Task: estimate the ML-r2SCAN result for ErSi on c-BN(001).
Answer: interface energy E_int 3.03 J m⁻²